{"formula": "SiSe2", "sg": "P21/c", "case": "Al on Si's site", "xc": "ML-r2SCAN+rVV10 with HSE06 band edges", "remark": "further charges may be stable", "transition level above valence band (0/-1) [eV]": 0.83}
{"formula": "BaB₂O₄", "sg": "P2₁/c", "case": "oxygen vacancy hopping, ion charge: -2, path: the easiest", "xc": "ML-HSE06 on a learned potential's paths", "migration barrier [eV]": 0.73}
{"formula": "Fm-3m Rb2O(111) on P63/mmc BaAgSb(0001), fit 2", "xc": "ML-r2SCAN+rVV10 with HSE06 band edges", "valence offset (film less substrate) [eV]": -2.17}
{"formula": "La₃Si₂O₈Cl", "sg": "Imma", "xc": "ML-r2SCAN0", "static dielectric constant": 14.6}
{"formula": "Pt₂Li₄LaBa", "sg": "Amm2", "xc": "ML-r²SCAN", "shear modulus [GPa]": 14.9}
{"formula": "bcc In", "case": "dilute P dopant", "xc": "ML-r²SCAN", "heat of solution from its element [eV]": 0.89}
{"formula": "Ba2HfO4", "sg": "P21/c", "xc": "ML-r²SCAN", "mean linear thermal expansion at 300 K [ppm/K]": 10.6}
{"formula": "La₂Si₃Po₉", "sg": "P6₃/m", "xc": "ML-GW (G₀W₀@r2SCAN)", "predicted band gap [eV]": 1.16}
{"formula": "a-Ge₂₁Te₁₆Se₃₂S₃₁", "xc": "ML-r2SCAN+rVV10", "remark": "a learned potential made the glass", "density [g/cm³]": 3.85}
{"formula": "Li₂SiGeSe₄", "sg": "C2", "xc": "ML-r2SCAN+rVV10", "mean electron effective mass [electron masses]": 0.43}
{"formula": "Pb₆Sn₄Rb₁₀Se₁₅", "sg": "C222", "xc": "ML-DD-r2SCANH with spin-orbit coupling", "predicted band gap [eV]": 1.69}
{"formula": "a-Ge₅As₄Te₄₇S₄₄", "xc": "ML-r2SCAN+rVV10", "remark": "a learned potential made the glass", "density [g/cm³]": 4.32}
{"formula": "La2Sn9P4O22", "sg": "P212121", "xc": "ML-r2SCAN+rVV10", "mean electron effective mass [electron masses]": 1.79}
{"formula": "(010) CuYCaS₃ surface", "sg": "P2₁/m", "case": "from the bulk band edges", "xc": "ML-r²SCAN", "ionization potential [eV]": 3.89}
{"formula": "(100) SnCaK₂Se₄ surface", "sg": "I4̄2m", "xc": "ML-r2SCAN+rVV10", "ionization potential [eV]": 6.13}
{"formula": "Sr6Te3Se2S", "sg": "C2/m", "xc": "ML-r²SCAN", "electronic permittivity by r2SCAN": 5.02}
{"formula": "Cd₀.₃₁₂₅Zn₀.₆₈₇₅Se/Mg₀.₈₁₂₅Zn₀.₁₈₇₅Se on a (001) GaAs substrate", "xc": "ML-HSE06 + SOC", "remark": "this method failed a lab check", "hole barrier from the first layer into the second [eV]": 0.70}
{"formula": "AlHfF7", "sg": "Pnma", "case": "(110) surface", "xc": "ML-r²SCAN", "ionization potential [eV]": 10.18}
{"formula": "Mg2ZrNi2", "sg": "I-42m", "xc": "ML-r²SCAN", "predicted band gap [eV]": 0.00}
{"formula": "Cs₃B₃O₄(OH)₄·2H₂O", "sg": "Cmc2₁", "xc": "ML-r²SCAN", "hole mass [m_e]": 20.7}
{"formula": "TiC(100)/1L BiOBr junction", "xc": "ML-r2SCAN+rVV10 with HSE06 band edges", "remark": "this method failed a lab check", "electron barrier [eV]": -0.20}
{"formula": "AlN(0001) with a VNi₃ overlayer", "xc": "ML-r²SCAN", "interface energy [J/m²]": 2.54}
{"formula": "(100) Mg₃YSb₅Se₆S₆ surface", "sg": "Cm", "xc": "ML-r²SCAN", "ionization potential [eV]": 5.64}
{"formula": "Al₃₅W₂₆B₃₉ amorphous alloy", "xc": "ML-r²SCAN", "remark": "a learned potential made the glass", "density [g/cm³]": 8.43}